Surrogate-model predictions

Crystal & Space group & Case & Functional & Result \\
\hline
w-AlN & - & interstitial vanadium neighboring an As-on-N substitution & ML-predicted HSE & pair binding energy for As$_\text{N}^{×}$ + vanadium$_\text{i}$′ ⇌ (As$_\text{N}$-vanadium$_\text{i}$)′ (positive if bound) 0.79 eV \\
zincite (OZn) & - & F$_\text{i}$-In$_\text{Zn}$ pair & ML-predicted HSE & pair binding energy for In$_\text{Zn}^{•}$ + F$_\text{i}$′ ⇌ (In$_\text{Zn}$-F$_\text{i}$)$^{×}$ (positive if bound) 0.72 eV \\
4H-CSi & - & Cr$_\text{i}$-Se$_\text{Si}$ pair & surrogate HSE & pair binding energy for Se$_\text{Si}^{••}$ + Cr$_\text{i}^{••}$ ⇌ (Se$_\text{Si}$-Cr$_\text{i}$)$^{••••}$ (positive if bound) -1.8 eV \\
rutile O$_2$Sn & P4$_2$/mnm, no. 136 & Sb$_\text{Sn}$-C$_\text{O}$ pair & estimated HSE & pair binding energy for neutral pair from neutral constituents (positive if bound) 1.65 eV \\
HfO$_4$Zr & Pc, no. 7 & Sb$_\text{Zr}$-Ca$_\text{Hf}$ pair, ordered arrangement of the alloy atoms & estimated HSE & pair binding energy for Fermi level at the host's own trapped hole's level (positive if bound) 0.32 eV \\
zinc-blende GaAs & F-43m & C on As's site next to interstitial Mn & ML-estimated HSE & pair binding energy for neutral pair from neutral constituents (positive if bound) 1.45 eV \\
diamond cubic Si & - & Zn$_\text{Si}$-Sb$_\text{Si}$ pair & ML-estimated HSE & pair binding energy for Sb$_\text{Si}^{•}$ + Zn$_\text{Si}$′′ ⇌ (Sb$_\text{Si}$-Zn$_\text{Si}$)′ (positive if bound) 1.2 eV \\
baddeleyite-type HfO$_2$ & - & K$_\text{i}$-Sr$_\text{Hf}$ pair & ML-HSE & pair binding energy for Fermi level at the host's own trapped hole's level (positive if bound) -0.13 eV \\
cubic O$_3$Y$_2$ & Ia$\bar{3}$, no. 206 & O$_\text{i}$-Cl$_\text{O}$ pair & estimated HSE & pair binding energy for Cl$_\text{O}^{•}$ + O$_\text{i}^{••}$ ⇌ (Cl$_\text{O}$-O$_\text{i}$)$^{•••}$ (positive if bound) 0.51 eV \\
rhombohedral AlLaO$_3$ & R$\bar{3}$c, no. 167 & Nb$_\text{Al}$-Al$_\text{O}$ pair & ML-predicted HSE & pair binding energy for Al$_\text{O}$′ + Nb$_\text{Al}^{••}$ ⇌ (Al$_\text{O}$-Nb$_\text{Al}$)$^{•}$ (positive if bound) 1.51 eV \\
hafnon (HfO$_4$Si) & - & P$_\text{Si}$-In$_\text{Hf}$ pair & surrogate HSE & pair binding energy for neutral pair from neutral constituents (positive if bound) 6.67 eV \\
theta-Al$_2$O$_3$ & - & Y$_\text{Al}$-Ga$_\text{O}$ pair & ML-predicted HSE & pair binding energy for Ga$_\text{O}^{•}$ + Y$_\text{Al}^{×}$ ⇌ (Ga$_\text{O}$-Y$_\text{Al}$)$^{•}$ (positive if bound) 0.63 eV \\
α-quartz O$_2$Si & - & Be$_\text{i}$-Mg$_\text{Si}$ pair & ML-predicted HSE & pair binding energy for Fermi level in the middle of the gap (positive if bound) 4.12 eV \\
diamond-cubic Ge & Fd-3m & Au on Ge's site next to interstitial O & ML-HSE & pair binding energy for neutral pair from neutral constituents (positive if bound) 0.45 eV \\
tetragonal O$_3$SrTi & - & Zn$_\text{Sr}$-Sn$_\text{Sr}$ pair & surrogate HSE & pair binding energy for Fermi level at the host's own trapped hole's level (positive if bound) 0.19 eV \\
2H-MoS$_2$ & - & P$_\text{S}$-Ge$_\text{Mo}$ pair & ML-HSE & pair binding energy for Ge$_\text{Mo}$′ + P$_\text{S}$′ ⇌ (Ge$_\text{Mo}$-P$_\text{S}$)′′ (positive if bound) -0.19 eV \\